# Neural-network predictions for real and hypothetical materials (not simulated directly)

La₂Dy₄IrPt (space group Amm2, no. 38) | ML-DFT (r2SCAN) | shear modulus: 22.1 GPa